| Compound | Symmetry | System | Functional | Remark | Result |
|---|---|---|---|---|---|
| Mg4Rh7Sb6 | Im-3m, cubic | - | ML-DFT-r2SCAN | - | plasma energy 2.52 eV |
| La3ZnN | R-3c, rhombohedral | - | ML-DFT-r2SCAN | - | electrical resistivity at 300 K 126 μΩ cm |
| amorphous Si53Ti42P5 oxide | - | - | ML-DFT-r2SCAN | a learned potential made the glass | static k value 8.0 |
| amorphous Si0.43Ge0.25Nb0.24B0.08O2.08 | - | - | ML-r²SCAN+rVV10 | a learned potential made the glass | formation energy per atom -2.58 eV atom⁻¹ |
| Pd7Sc4 | P21212 | (100) surface | an ML model of the study of adsorption in HSE06 (starting from r²SCAN's structures) | - | NH3 adsorption energy (HSE06) -1.01 eV |
| NiAs-type RhTe (10-10)/tetragonal PdHg (101) interface | - | - | ML-r²SCAN+rVV10 | this method failed a lab check | work of separation per unit area 1.29 J/m² |
| Ca2La2O5 | P21/c, monoclinic | neutral O vacancy, O-rich | ML-DFT-r2SCAN | - | formation energy 6.61 eV |
| RbLiO2 | C2/m | (131) surface | ML-DFT-r2SCAN | - | surface formation energy 0.31 J/m² |
| TiSnO4 | Pmma, orthorhombic | - | ML-r²SCAN+U | - | predicted bandgap energy 2.37 eV |
| film of amorphous Lu2O3 on InGaAs2 | - | - | ML-r²SCAN with hybrid band edges | a learned potential made the glass; this method failed a lab check | conduction band offset (CBO, the insulator relative to the semiconductor) 2.55 eV |
| ScFe2CrO6 | R3 | (3-1-21) surface | ML-r²SCAN+U | - | surface formation energy 1.55 J/m² |
| Lu2IrTe2 | R-3m, rhombohedral | - | ML-r²SCAN+rVV10 | - | predicted bandgap energy 0.00 eV |
| amorphous Si0.74Te0.18Ta0.08OxNy (N/(N+O) = 0.52) | - | - | ML-r²SCAN with HSE06's shift | a learned potential made the glass; this method failed a lab check | predicted Tauc optical gap 3.37 eV |
| amorphous As16Se57Zr27 | - | - | ML-r²SCAN+rVV10 | a learned potential made the glass | mass density 5.01 g cm⁻³ |
| NaGa3Te5 | R32 | - | ML-r²SCAN+rVV10 | - | formation enthalpy -0.51 eV atom⁻¹ |
| amorphous Zn0.7La0.3O0.84N0.21 on 4H-SiC | - | - | ML-r²SCAN with hybrid band edges | a learned potential made the glass; this method failed a lab check | conduction band offset (CBO, the insulator relative to the semiconductor) -1.15 eV |
| Li2V2ZnGa3Fe8 | P4/mmm, tetragonal | - | ML-DFT-r2SCAN | - | predicted bandgap energy 0.00 eV |
| junction between BaTi0.5Zr0.5O3 and SrTiO3 on a (001) PbSnO3 substrate | - | - | an ML model of a dielectric-dependent hybrid with spin–orbit coupling | this method failed a lab check | conduction band offset (second layer relative to the first layer) -0.45 eV |
| TiNb4Cr3 | R-3m | (11-26) surface | ML-DFT-PBEsol | - | surface formation energy 2.83 J/m² |
| LaCrGa3 | Pm-3m | - | ML-DFT-r2SCAN | - | electrical resistivity at 300 K 63 μΩ cm |
| cubic Rb2Te (111)/InSe (0001) (P-6m2) | - | - | ML-r²SCAN+rVV10 with HSE06 band edges | - | valence band offset (film relative to the substrate) 1.15 eV |
| TiB/H-terminated diamond (100) contact | - | - | ML-r²SCAN with HSE06 band edges | this method failed a lab check | Schottky barrier Φn 4.90 eV |
| K2AsP2S7 | C2/m, monoclinic | - | ML-r²SCAN and r²SCAN+rVV10 | - | electronic dielectric constant 4.74 |
| Sn5PbF12 | C2/m, monoclinic | - | ML-DFT-HSE06 | - | predicted bandgap energy 4.37 eV |
| LiHf4Ag2Sb4Au | R-3m, rhombohedral | - | ML-r²SCAN+rVV10 | - | predicted bandgap energy 0.00 eV |
| TlMnAlF6 | C2, monoclinic | - | ML-DFT-r2SCAN | - | mh* 19.3 m₀ |
| GaSnCl5 | P212121 | (110) surface | ML-DFT-r2SCAN | - | VBM depth below vacuum 7.47 eV |
| RaMg2(VO4)2 | P-3, trigonal | - | ML-DFT-r2SCAN | - | r2SCAN electronic dielectric constant 2.93 |
| junction between Hg0.25Mg0.75S0.75Te0.25 and Ge on a (001) Zn0.875Cd0.125Se substrate | - | - | ML-HSE06 with spin–orbit coupling | this method failed a lab check | valence band offset (first layer relative to the second layer) -1.44 eV |
| GeZnS3 | P1 | - | ML-DFT-r2SCAN | - | predicted bandgap energy 2.36 eV |
| EuPt4In | F-43m | - | ML-DFT-r2SCAN | - | formation enthalpy -0.77 eV atom⁻¹ |
| junction between InP and AlSb0.875As0.125 on a (001) InP substrate | - | - | ML-HSE06 with spin–orbit coupling | this method failed a lab check | valence band offset (first layer relative to the second layer) -0.82 eV |